At the ML-r2SCAN+U level, Sr₄Ni₃ScO₁₂ [R-3m, No. 166] (remark: without LO-TO splitting) shows a highest zone-center phonon of 740 cm⁻¹.

At the ML-r2SCAN+rVV10 level, a film of Cd(0001) on ReO₃(110) (rhenium trioxide structure) (remark: this method failed a lab check) shows a work of separation of 0.6 J/m².

According to ML-r2SCAN+rVV10, YC [I-42d, No. 122] has a shear modulus of 43 GPa.

According to ML-r2SCAN+rVV10, 1L-BiOI/VS₂ has a unrelaxed work of separation of 0.3 J/m².